Estimated by a model fitted to DFT

the hexagonal Mo2GaC(0001)/monoclinic yttrium disilicate (010) interface was studied in ML-estimated r2SCAN+rVV10 (remark: this method failed a lab check: work of separation), where its work of separation per unit area equals 1.32 J/m^2.

Within ML-estimated r2SCAN+rVV10, the cubic trimolybdenum silicide (110)/fcc platinum(110) interface is found to have a work of separation per unit area of 6.28 J/m^2.

Within ML-estimated r2SCAN+rVV10, the A15 Nb3Au(111)/D03 triiron aluminide (111) interface is found to have a work of separation per unit area of 4.98 J/m^2.

the delafossite PtCoO2(01-12)/xenotime terbium phosphate (100) interface was studied in ML-estimated r2SCAN+rVV10 (remark: this method failed a lab check: work of separation), where its work of separation per unit area equals 1.21 J/m^2.

a cerium(111)/Sr-terminated strontium zirconate (101) stack was studied in ML-estimated r2SCAN+rVV10 (remark: this method failed a lab check: a work of adhesion's change between two substrates), where its interface separation energy equals 1.27 J/m^2.

Within ML-estimated r2SCAN+rVV10, a nickel monoaluminide (110)/barium tungstate (101) stack (remark: this method failed a lab check: a work of adhesion's change between two substrates) is found to have an interface separation energy of 0.47 J/m^2.

a rhodium(001)/nickel monosilicide (011) stack was studied in ML-estimated r2SCAN+rVV10 (remark: this method has passed no lab check, and failed one on pairs that react), where its interface separation energy equals 4.71 J/m^2.

the zinc-blende beryllium telluride (110)/cubic potassium chloride (100) interface was studied in ML-estimated r2SCAN+rVV10, where its work of separation per unit area equals 0.16 J/m^2.

P63mc MoN(10-11) on P-421c Pd4Se(110) was studied in ML-estimated r2SCAN+rVV10, where its work of separation per unit area equals 3.09 J/m^2.

P63/mcm Zr5Al3C(0001) on P63/mmc Zr(0001) was studied in ML-estimated r2SCAN+rVV10, where its work of separation per unit area equals 3.69 J/m^2.

the tantalum nitride (11-20) (P-6m2)/silica(001) (P41212) interface was studied in ML-estimated r2SCAN+rVV10 (remark: this method failed a lab check: work of separation), where its work of separation per unit area equals 2.67 J/m^2.

Within ML-estimated r2SCAN+rVV10, the orthorhombic barium titanate (010)/hexagonal silicon nitride (10-10) interface is found to have a work of separation per unit area of 1.72 J/m^2.

the antifluorite dirhodium phosphide (111)/tetragonal zinc cyanamide (110) interface was studied in ML-estimated r2SCAN+rVV10 (remark: this method failed a lab check: work of separation), where its work of separation per unit area equals 0.88 J/m^2.

I4/mmm Rb2CaH4(001) on I-42m Ag2BaGeS4(001) was studied in ML-estimated r2SCAN+rVV10, where its work of separation per unit area equals 0.36 J/m^2.

Within ML-estimated r2SCAN+rVV10, the rhombohedral PdCoO2(0001)/cubic V3Sb(111) interface is found to have a work of separation per unit area of 5.08 J/m^2.

the tetragonal tin dioxide (101)/tetragonal Ca3BN3(110) interface was studied in ML-estimated r2SCAN+rVV10, where its work of separation per unit area equals 1.37 J/m^2.